# Learned estimates of DFT results for real and hypothetical materials (not first-principles results)

At the ML-r²SCAN level, Cs₃Rh₂IrSe₆ in P4bm shows a formation energy per atom of -0.84 eV per atom.
At the ML-r²SCAN level, CsPt₄S₂Cl₄ in P6₃mc shows a formation energy per atom of -0.82 eV per atom.
At the ML-r2SCAN+rVV10 level, MgSnTeS in Pmn2₁ shows a formation energy per atom of -0.82 eV per atom.
According to ML-HSE06, CaSiN2 in I-42d has a formation energy per atom of -1.30 eV per atom.
According to ML-r²SCAN, Y₈PtGa₂ in I4₁/amd has a formation energy per atom of -0.51 eV per atom.
According to ML-r2SCAN+rVV10, Sr₂ZrSe₄ in Pbam has a formation energy per atom of -2.00 eV per atom.
At the ML-r²SCAN level, LaAu₄Zn in F-43m shows a formation energy per atom of -0.47 eV per atom.
According to ML-r2SCAN+rVV10, AgTaMoS4 in P21/m has a formation energy per atom of -0.88 eV per atom.
According to ML-r2SCAN+rVV10, NdYI₃ in C2/m has a formation energy per atom of -1.39 eV per atom.
At the ML-r2SCAN+rVV10 level, C10H24N2S4 in C2/m shows a formation energy per atom of -0.14 eV per atom.
At the ML-r²SCAN level, SrYAlRu2Au in C2/m shows a formation energy per atom of -0.45 eV per atom.
At the ML-r²SCAN level, Ba2Ir6LaGe2Si2As2 in I4/mmm shows a formation energy per atom of -0.88 eV per atom.